Estimates, from a fitted model

# ML-estimated band gap [eV]; ML-estimated static dielectric constant
InAgCl2I6 is 1.57 8.2
K$_{3}$La$_{0.99}$Sm$_{0.01}$As$_{2}$O$_{8}$ is 5.38 10.9
Ca$_{2}$NaNb$_{3}$O$_{10}$ is 3.66 40.6
HgCl1.92Br0.08 is 4.16 11.9
InTeRh is 0.50 25.1
Mo$_{0.99}$Nb$_{0.01}$S$_{2}$ is 1.85 12.5
Zn$_{0.52}$Hg$_{0.48}$Se is 0.82 14.9
ReAg$_{2}$F$_{6}$ (space group No. 148) is 2.78 7.8
Sm$_{4}$Lu$_{2}$CuGe$_{4}$O$_{18}$ is 3.26 12.5
Rb6ZnS4 is 3.00 7.5
Rb2ZrCl2.8F1.2Br2 is 3.86 8.7
LiYb(SeO$_{3}$)$_{2}$ is 3.54 9.2
CsDy$_{2}$Ag$_{0.15}$Cu$_{2.85}$S$_{5}$ is 2.06 13.2
Cs$_{3}$Tl$_{2}$Br$_{9}$ is 2.04 9.8
Sn$_{0.8}$Zr$_{0.2}$O$_{2}$ is 4.15 15.1
Mn3FeGeTe2S3 is 1.05 20.6
Cs2AgBiBr1.1Cl4.9 (space group Fm-3m) is 2.70 11.5
Dy$_{2}$Se$_{3}$ (space group No. 167) is 1.98 16.2
Cd$_{0.95}$Zn$_{0.05}$O is 2.55 18.8
Cs$_{2}$AgCl$_{2}$I (space group No. 62) is 3.72 6.8
Lu0.74Ho0.26VO4 is 3.67 10.9
AsO$_{1.5}$S$_{0.5}$ is 3.72 8.6
AlAgHfS4 is 2.13 15.0
Ga$_{2}$InAg$_{3}$Se$_{6}$ is 1.59 10.1